Estimated by a model fitted to DFT

a ScPd3 (111) [Pm-3m]/Cu (111) [Fm-3m] stack was studied in ML-r2SCAN+rVV10, where its work of separation per unit area equals 3.35 J m⁻².

a Pt3Si (11-1) [C2/m]/SrTiO3 (100) [Pm-3m] stack was studied in ML-r2SCAN+rVV10 (remark: this method failed a lab check: work of separation), where its work of separation per unit area equals 1.47 J m⁻².

a Ru (10-11) [P63/mmc]/TaSe3 (001) [P21/m] stack was studied in ML-r2SCAN+rVV10, where its work of separation per unit area equals 2.39 J m⁻².

Within ML-r2SCAN+rVV10, a Rh (111) [Fm-3m]/Ti2C (111) [Fd-3m] stack is found to have a work of separation per unit area of 6.16 J m⁻².

a MoSi2 (110) [I4/mmm]/Al (100) [Fm-3m] stack was studied in ML-r2SCAN+rVV10, where its work of separation per unit area equals 2.74 J m⁻².

Within ML-r2SCAN+rVV10, a PtSi (101) [Pnma]/CaIn2P2 (10-10) [P63/mmc] stack (remark: this method failed a lab check: work of separation) is found to have a work of separation per unit area of 1.05 J m⁻².

an Y2C (0001) [R-3m]/Cu3VS4 (110) [P-43m] stack was studied in ML-r2SCAN+rVV10 (remark: this method failed a lab check: work of separation), where its work of separation per unit area equals 2.22 J m⁻².

I4/mcm Zr2Ni(211) on Fm-3m Ag(111) was studied in ML-r2SCAN+rVV10, where its work of separation per unit area equals 2.74 J m⁻².

Pm-3m ZrIr3(100) on P42/mnm MnO2(100) was studied in ML-r2SCAN+rVV10 (remark: this method failed a lab check: work of separation), where its work of separation per unit area equals 3.16 J m⁻².

W (110) deposited on orthorhombic perovskite-structured NaTaO3 (010) was studied in ML-r2SCAN+rVV10 (remark: this method failed a lab check: a work of adhesion's change between two substrates), where its interface separation energy equals 0.9 J m⁻².

Within ML-r2SCAN+rVV10, R-3m Ba3Nb2O8(0001) on R-3m Bi2Se3(0001) is found to have a work of separation per unit area of 0.26 J m⁻².

a MoB (001) [I41/amd]/MgCu2 (100) [Fd-3m] stack was studied in ML-r2SCAN+rVV10, where its work of separation per unit area equals 3.19 J m⁻².

a SiO2 (10-10) [P3221]/AgLaOS (001) [P4/nmm] stack was studied in ML-r2SCAN+rVV10, where its work of separation per unit area equals 1.19 J m⁻².

an In (101) [I4/mmm]/CoSi (100) [P213] stack was studied in ML-r2SCAN+rVV10, where its work of separation per unit area equals 1.91 J m⁻².

a Fe3Al (100) [Fm-3m]/HfN (100) [Fm-3m] stack was studied in ML-r2SCAN+rVV10, where its work of separation per unit area equals 3.33 J m⁻².

Within ML-r2SCAN+rVV10, a ScRh3 (100) [Pm-3m]/CaCN2 (01-12) [R-3m] stack (remark: this method failed a lab check: work of separation) is found to have a work of separation per unit area of 1.21 J m⁻².

a PtSi (011) [Pnma]/TiAl (001) [P4/mmm] stack was studied in ML-r2SCAN+rVV10, where its work of separation per unit area equals 3.86 J m⁻².

P63/mmc MnAs(10-10) on Imm2 Cu2SnTe3(121) was studied in ML-r2SCAN+rVV10, where its work of separation per unit area equals 0.99 J m⁻².

Within ML-r2SCAN+rVV10, Cu (111) deposited on β-YF3-structured YF3 (001) (remark: this method failed a lab check: a work of adhesion's change between two substrates) is found to have an interface separation energy of 0.66 J m⁻².

an Ir4Si5 (001) [P21/m]/Pd2Si (11-21) [P-62m] stack was studied in ML-r2SCAN+rVV10, where its work of separation per unit area equals 2.9 J m⁻².

Within ML-r2SCAN+rVV10, a CuAu (110) [P4/mmm]/Co2Al9 (001) [P21/c] stack is found to have a work of separation per unit area of 3.21 J m⁻².

Within ML-r2SCAN+rVV10, a Cs2PbCl6 (100) [Fm-3m]/BaTiF6 (01-12) [R-3m] stack is found to have a work of separation per unit area of 0.17 J m⁻².

Within ML-r2SCAN+rVV10, a Ni (100) [Fm-3m]/SnO2 (100) [P42/mnm] stack (remark: this method failed a lab check: work of separation) is found to have a work of separation per unit area of 2.01 J m⁻².

K (110) deposited on rutile-structured SnO2 (110) was studied in ML-r2SCAN+rVV10 (remark: this method failed a lab check: a work of adhesion's change between two substrates), where its interface separation energy equals 1.47 J m⁻².